Estimated by a model fitted to DFT

{"compound": "cubic BAs", "space_group": "F-43m", "system": "Nb-on-B substitution next to an extra F atom between lattice sites", "method": "ML-HSE06", "binding energy evaluated at the conduction band's bottom [eV]": 0.7}
{"compound": "3C-SiC", "system": "Co interstitial, q = +2", "method": "ML-estimated r2SCAN", "long-range migration barrier [eV]": 2.2}
{"compound": "HfO2", "space_group": "Pca21", "system": "complex of I substituting for O and Nb on the Hf sublattice at nearest-neighbour separation", "method": "ML-predicted HSE06", "remark": "shallow levels aren't counted", "0/-2 level below the conduction band minimum [eV]": 0.98}
{"compound": "bixbyite In2O3", "system": "1NN complex of Be substituting for In with the Fe interstitial", "method": "surrogate HSE06", "remark": "shallow levels aren't counted", "ε(+1/0) − E_V [eV]": 2.54}
{"compound": "orthorhombic Si2N2O", "system": "complex of P substituting for Si and a single Fe interstitial at nearest-neighbour separation", "method": "estimated HSE06", "remark": "shallow levels aren't counted", "thermodynamic -1/-2 level above the valence band [eV]": 5.75}
{"compound": "tetragonal SrTiO3", "system": "Na on the Sr sublattice next to a single Mn interstitial", "method": "estimated HSE06", "remark": "shallow levels aren't counted", "thermodynamic +3/+2 level above the valence band [eV]": 1.3}
{"compound": "α-Al2O3", "system": "Ag on Al's site next to C on Al's site", "method": "ML-predicted HSE06", "binding energy for all-neutral constituents [eV]": 4.93}
{"compound": "β-Si3N4", "system": "Zn on the Si sublattice immediately neighbouring one O atom in place of a host N atom", "method": "surrogate HSE06", "stabilization energy of the pair in O_N(+1) + Zn_Si(-1) → O_N–Zn_Si(0) [eV]": 1.57}
{"compound": "diamond cubic Si", "space_group": "Fd-3m", "system": "first-neighbour pair formed by the Cr interstitial and a single Cr interstitial", "method": "ML-HSE06", "binding energy with pair and constituents neutral [eV]": 0.98}
{"compound": "rock-salt MgO", "system": "Sr on Mg's site next to interstitial C", "method": "estimated HSE06", "binding energy of the pair in charge state +4 [eV]": 0.16}
{"compound": "2H-WS2", "space_group": "P63/mmc", "system": "first-neighbour pair formed by the V_S defect and Ca occupying one W site", "method": "estimated HSE06", "stabilization energy of the pair in Ca_W(-2) + v_S(0) → Ca_W–v_S(-2) [eV]": 0.54}
{"compound": "zinc-blende GaP", "space_group": "F-43m", "system": "single Ga atom replacing P immediately neighbouring substitutional Lu on the Ga site", "method": "estimated HSE06", "remark": "shallow levels aren't counted", "E(+1/0) − E_VBM [eV]": 0.45}
{"compound": "HfZrO4", "space_group": "Pc", "system": "nearest-neighbour configuration of Ge substituting for Zr and Zn substituting for Zr, an ordered alloy", "method": "ML-estimated HSE06", "remark": "shallow levels aren't counted", "(+1/0) level measured from the valence band maximum [eV]": 0.7}
{"compound": "wurtzite GaN", "system": "La on the Ga site next to a Fe_i interstitial", "method": "ML-estimated HSE06", "E_B (neutral) [eV]": 0.27}
{"compound": "romarchite (SnO)", "system": "substitutional Hf impurity at the Sn site paired with interstitial vanadium", "method": "ML-estimated HSE06 hybrid DFT", "binding energy Eb (energy cost of separating the pair) for Hf(Sn)× + vanadiumᵢ• → (Hf(Sn)-vanadiumᵢ)• [eV]": 0.24}
{"compound": "CuAu-I ordered InGaAs2", "space_group": "P-4m2", "system": "Ga vacancy immediately neighbouring one F atom in an interstitial position, an ordered alloy", "method": "ML-HSE06", "binding energy of the neutral pair [eV]": 1.57}